Estimated by a model fitted to DFT

LuPd(111) (Pm3̄m)/PrMg(111) (Pm3̄m) stack by ML-predicted r2SCAN+rVV10 -> W_sep 2.23 J/m2
SnO₂(101) (P4₂/mnm)/ZnO(0001)B (P6₃mc) stack by ML-predicted r2SCAN+rVV10 -> W_sep 2.11 J/m2
CuSe₂(101) (Pnnm)/MnPt(001) (P4/mmm) stack by ML-predicted r2SCAN+rVV10 -> W_sep 2.95 J/m2
Hf₃AlN(001) (Cmcm)/ScSb(100) (Fm3̄m) stack by ML-predicted r2SCAN+rVV10 -> W_sep 2.04 J/m2
YB₁₂(110) (Fm3̄m)/TiSi₂(010) (Cmcm) stack by ML-predicted r2SCAN+rVV10 -> W_sep 3.62 J/m2
CoPt(101) (P4/mmm)/SrSb₂O₆(112̄0) (P3̄1m) stack by ML-predicted r2SCAN+rVV10 (remark: this method failed a lab check: work of separation) -> W_sep 1.68 J/m2
PbO(100) (Pbcm)/Sr₄P₂O(101) (I4/mmm) stack by ML-predicted r2SCAN+rVV10 -> W_sep 0.55 J/m2
AlB₂(0001) (P6/mmm)/ErAs(100) (Fm3̄m) stack by ML-predicted r2SCAN+rVV10 -> W_sep 1.45 J/m2
PtIn₂(110) (Fm3̄m)/HoTl(110) (Pm3̄m) stack by ML-predicted r2SCAN+rVV10 -> W_sep 2.07 J/m2
Pt₂Si(112) (I4/mmm)/RbLaO₂(101̄4) (R3̄m) stack by ML-predicted r2SCAN+rVV10 (remark: this method failed a lab check: work of separation) -> W_sep 1.08 J/m2
CsF(110) (Fm3̄m)/Ba₂BiSbO₆(112̄0) (R3̄) stack by ML-predicted r2SCAN+rVV10 -> W_sep 0.66 J/m2
ZnSiN₂(100) (Pna2₁)/MgS(100) (Fm3̄m) stack by ML-predicted r2SCAN+rVV10 -> W_sep 1.05 J/m2
I41md NbAs(101) on P63/mmc RhTe(10-11) by ML-predicted r2SCAN+rVV10 -> W_sep 2.32 J/m2
P-62m CaAgAs(0001) on R-3m BaGeF6(11-20) by ML-predicted r2SCAN+rVV10 -> W_sep 0.77 J/m2
PdAs₂(110) (Pa3̄)/UO₃(110) (Pm3̄m) stack by ML-predicted r2SCAN+rVV10 (remark: this method failed a lab check: work of separation) -> W_sep 1 J/m2
YGe₃(010) (Cmcm)/ErSb(100) (Fm3̄m) stack by ML-predicted r2SCAN+rVV10 -> W_sep 1.68 J/m2
TaS₂(0001) (P6₃/mmc)/Mo₃Ge(100) (Pm3̄n) stack by ML-predicted r2SCAN+rVV10 -> W_sep 2.19 J/m2
HfSiS(001) (P4/nmm)/Ta₃Al₂C(100) (P4₁32) stack by ML-predicted r2SCAN+rVV10 -> W_sep 1.69 J/m2
CrSBr(001) (Pmmn)/Ba₂ZnN₂(101) (I4/mmm) stack by ML-predicted r2SCAN+rVV10 -> W_sep 0.38 J/m2
MoP(101̄1) (P6̄m2)/Ni₃Si(111) (Pm3̄m) stack by ML-predicted r2SCAN+rVV10 -> W_sep 4.08 J/m2
Ir₃Si(001) (I4/mcm)/MgTe₂(100) (Pa3̄) stack by ML-predicted r2SCAN+rVV10 (remark: this method failed a lab check: work of separation) -> W_sep 2.12 J/m2
IrO₂(110) (P4₂/mnm)/Ag(110) (Fm3̄m) stack by ML-predicted r2SCAN+rVV10 -> W_sep 1.78 J/m2
Bi₂O₂Se(112) (I4/mmm)/Cu₂CdSiSe₄(010) (Pmn2₁) stack by ML-predicted r2SCAN+rVV10 -> W_sep 0.47 J/m2
Mo₅Ge₃(110) (I4/mcm)/SiO₂(011̄1) (P3₂21) stack by ML-predicted r2SCAN+rVV10 (remark: this method failed a lab check: work of separation) -> W_sep 2.04 J/m2
LaRh₂(110) (Fd3̄m)/SrCN₂(011̄2) (R3̄m) stack by ML-predicted r2SCAN+rVV10 (remark: this method failed a lab check: work of separation) -> W_sep 1.2 J/m2
Zr₃Te(100) (I4̄)/Pb₂ZrTiO₆(110) (I4mm) [perovskite (100)] stack by ML-predicted r2SCAN+rVV10 (remark: this method failed a lab check: work of separation) -> W_sep 2.54 J/m2
LaYO₃(100) (Pnma)/MgO(100) (Fm3̄m) stack by ML-predicted r2SCAN+rVV10 -> W_sep 0.9 J/m2
HgIn(112̄0) (R3̄m)/V₂MoO₈(010) (Cmm2) stack by ML-predicted r2SCAN+rVV10 (remark: this method failed a lab check: work of separation) -> W_sep 1.19 J/m2
P-3m1 MgCl2(0001) on Pmn21 Cu2ZnSiS4(010) by ML-predicted r2SCAN+rVV10 -> W_sep 0.23 J/m2
In(101) (I4/mmm)/Zr(101̄0) (P6₃/mmc) stack by ML-predicted r2SCAN+rVV10 -> W_sep 2.52 J/m2
Y₃Ge₄(001) (Cmcm)/ZrRh₃(110) (Pm3̄m) stack by ML-predicted r2SCAN+rVV10 -> W_sep 4.21 J/m2
TiGa₃(112) (I4/mmm)/Zr₉S₂(101) (I4₁/amd) stack by ML-predicted r2SCAN+rVV10 -> W_sep 3.16 J/m2